BiSrCs [Pnma]; ML-r2SCAN+rVV10; CB1–CB2 separation: 0.4 eV
Ca2P6Ge3 [P-62m]; ML-DFT (r2SCAN); ratio of absorption cross-section to particle volume for a small sphere suspended in water at wavelengths of 700 to 1350 nm: 3.5 μm²/μm³
Ag2ReCs3O6 [C2221]; ML-r2SCAN+SOC; k-linear conduction-band spin-splitting coefficient: 0.087 eV Å
Zr5Mg [Amm2]; ML-DFT (r2SCAN); interband contribution to ε_2 at 5 eV: 6.6
BeZnSe2 [Pna21]; ML-r2SCAN+rVV10; K: 72 GPa
Bi9Zn8Ra2K7 [Pnma]; ML-r2SCAN+rVV10; modulus of elasticity: 43 GPa
Ca2Co [C2/m]; ML-r2SCAN+rVV10; E_coh: 3.0 eV/atom
Mo8Sn3GaSr4 [R3]; ML-DFT (r2SCAN); K: 68 GPa